Estimated by a model fitted to DFT

Task: estimate the ML-predicted r2SCAN+rVV10 result for tetragonal V3B2(201) grown on hexagonal PdTe(10-10).
Answer: ideal work of separation (W_sep) 2.73 J/m2

Q: What does ML-predicted r2SCAN+rVV10 give for cubic V3Si(111) grown on rhombohedral Al4C3(0001) (remark: this method failed a lab check: work of separation)?
A: The ideal work of separation (W_sep) is 2.85 J/m2.

Q: What does ML-predicted r2SCAN+rVV10 give for Ru(0001) on AlF3(01−12) (rhombohedral trifluoride structure) (remark: this method failed a lab check: a work of adhesion's change between two substrates)?
A: The separation work is 0.45 J/m2.

Q: What does ML-predicted r2SCAN+rVV10 give for Fm-3m Pd(100) on I41/amd Mo2N(101)?
A: The ideal work of separation (W_sep) is 4.61 J/m2.